Neural-network predictions for real and hypothetical materials (not first-principles results):

When LaCdSbS [P4/nmm] is calculated with ML-r²SCAN (remark: without LO-TO splitting), the highest zone-center phonon frequency is 260 cm-1.
We ran ML-r2SCAN+U on Sn3Ge2Se10O25 [Pca2_1] (remark: without LO-TO splitting) and found that its highest zone-center phonon frequency is 916 cm-1.
We ran ML-r²SCAN on CaCu2MoN4 [Pca2_1] (remark: without LO-TO splitting) and found that its highest zone-center phonon frequency is 916 cm-1.
When La3O4At [I2_13] is calculated with ML-r²SCAN (remark: without LO-TO splitting), the highest zone-center phonon frequency is 483 cm-1.
We ran ML-HSEsol on Sr2ZnSiS5 [P21] (remark: without LO-TO splitting) and found that its highest zone-center phonon frequency is 587 cm-1.
We ran ML-r²SCAN on Ta4Ni5Sn5 [I-4] (remark: without LO-TO splitting) and found that its highest zone-center phonon frequency is 271 cm-1.
When TlPbF3 [Cmcm] is calculated with ML-HSEsol (remark: without LO-TO splitting), the highest zone-center phonon frequency is 354 cm-1.
When SrTi(BiO3)2 [P-1] is calculated with ML-r²SCAN (remark: without LO-TO splitting), the highest zone-center phonon frequency is 762 cm-1.
We ran ML-r²SCAN on SrLaMgTaO6 [P-1] (remark: without LO-TO splitting) and found that its highest zone-center phonon frequency is 790 cm-1.
When Mn16GeSi15O48 [P1] is calculated with ML-r2SCAN+U+rVV10 (remark: without LO-TO splitting), the highest zone-center phonon frequency is 1102 cm-1.
When AgBi2TeSe3 [R-3m] is calculated with ML-r2SCAN+rVV10 (remark: without LO-TO splitting), the highest zone-center phonon frequency is 178 cm-1.
We ran ML-r²SCAN on Y7MgPbN5 [P4] (remark: without LO-TO splitting) and found that its highest zone-center phonon frequency is 493 cm-1.
When Cs2Gd2Po3O10 [Fdd2] is calculated with ML-r²SCAN (remark: without LO-TO splitting), the highest zone-center phonon frequency is 674 cm-1.
We ran ML-r²SCAN on Zr9CuPbO24 [Cmcm] (remark: without LO-TO splitting) and found that its highest zone-center phonon frequency is 816 cm-1.
When CdAg2Sb6P2 [P6_3mc] is calculated with ML-r2SCAN+rVV10 (remark: without LO-TO splitting), the highest zone-center phonon frequency is 317 cm-1.
We ran ML-r²SCAN on VTe2 [Pa-3] (remark: without LO-TO splitting) and found that its highest zone-center phonon frequency is 209 cm-1.
We ran ML-r²SCAN on YPd5O12 [R-3m] (remark: without LO-TO splitting) and found that its highest zone-center phonon frequency is 615 cm-1.
When Ca4Zr4Se9S3 [C2] is calculated with ML-r2SCAN+rVV10 (remark: without LO-TO splitting), the highest zone-center phonon frequency is 321 cm-1.
We ran ML-r2SCAN+U on Mn2(CO3)3 [P-1] (remark: without LO-TO splitting) and found that its highest zone-center phonon frequency is 1621 cm-1.
When CaLaAsSe [R3m] is calculated with ML-r2SCAN+rVV10 (remark: without LO-TO splitting), the highest zone-center phonon frequency is 207 cm-1.
We ran ML-r²SCAN on Pb5Si2Ti3O15 [Pmm2] (remark: without LO-TO splitting) and found that its highest zone-center phonon frequency is 963 cm-1.
When ZnCrRuO6 [P-31c] is calculated with ML-r2SCAN+U (remark: without LO-TO splitting), the highest zone-center phonon frequency is 712 cm-1.
When AlVO(BO3) [P2_1/c] is calculated with ML-r2SCAN+U (remark: without LO-TO splitting), the highest zone-center phonon frequency is 1286 cm-1.
We ran ML-r2SCAN+rVV10 on ZrGeTe3 [Pnma] (remark: without LO-TO splitting) and found that its highest zone-center phonon frequency is 222 cm-1.
We ran ML-PBEsol+U on NiMoO4 [C2/m] (remark: without LO-TO splitting) and found that its highest zone-center phonon frequency is 950 cm-1.
We ran ML-r²SCAN on CaFeOTe [P2_1/c] (remark: without LO-TO splitting) and found that its highest zone-center phonon frequency is 552 cm-1.
We ran ML-r²SCAN on P4O7 [P-1] (remark: without LO-TO splitting) and found that its highest zone-center phonon frequency is 1227 cm-1.
When PbPoO4 [Pnna] is calculated with ML-r2SCANh (remark: without LO-TO splitting), the highest zone-center phonon frequency is 670 cm-1.
We ran ML-r²SCAN on CrFe [Pm-3m] (remark: without LO-TO splitting) and found that its highest zone-center phonon frequency is 222 cm-1.
We ran ML-r²SCAN on KLiO [P4/nmm] (remark: without LO-TO splitting) and found that its highest zone-center phonon frequency is 545 cm-1.
We ran ML-PBEsol+U on FeNbO4 [P2_1/c] (remark: without LO-TO splitting) and found that its highest zone-center phonon frequency is 820 cm-1.
When Lu2Ti3SiO11 [P-1] is calculated with ML-r2SCAN+U (remark: without LO-TO splitting), the highest zone-center phonon frequency is 963 cm-1.